Properties predicted by machine learning for possibly hypothetical materials (not simulated directly).

When tetragonal Ba₂Ag₇Zn (#115) is calculated with ML-r2SCAN, the interband imaginary permittivity ε″ at 1.25 eV is 27.1.
We ran ML-r2SCAN on tetragonal Cu₃Zn₄ (#139) and found that its interband imaginary permittivity ε″ at 1.25 eV is 3.71.
We ran ML-r2SCAN on triclinic CaP₈Pd₄ (#1) and found that its interband imaginary permittivity ε″ at 1.25 eV is 11.5.
We ran ML-r2SCAN on tetragonal Sm₂YAg₃ (#123) and found that its interband imaginary permittivity ε″ at 1.25 eV is 13.6.
We ran ML-r2SCAN on monoclinic Au₃Zn₂Ga₂ (#12) and found that its interband imaginary permittivity ε″ at 1.25 eV is 31.4.
When orthorhombic ZrCoSi (#62) is calculated with ML-r2SCAN, the interband imaginary permittivity ε″ at 1.25 eV is 27.5.
When hexagonal ErCo₃B₂ (#191) is calculated with ML-r2SCAN, the interband imaginary permittivity ε″ at 1.25 eV is 30.9.
When monoclinic CuV₂Te₄ (#6) is calculated with ML-r2SCAN, the interband imaginary permittivity ε″ at 1.25 eV is 12.8.
We ran ML-r2SCAN on orthorhombic ZrCo₅Ga₇ (#44) and found that its interband imaginary permittivity ε″ at 1.25 eV is 31.0.
When hexagonal Ca₂Ga₃Ru (#194) is calculated with ML-r2SCAN, the interband imaginary permittivity ε″ at 1.25 eV is 25.3.
When Zr3Se5 (R-3m) is calculated with ML-r²SCAN+rVV10, the interband imaginary permittivity ε″ at 1.25 eV is 4.89.
When orthorhombic Ca₆Y₃Mg₃₀Si₂Pt₂ (#67) is calculated with ML-r2SCAN, the interband imaginary permittivity ε″ at 1.25 eV is 34.2.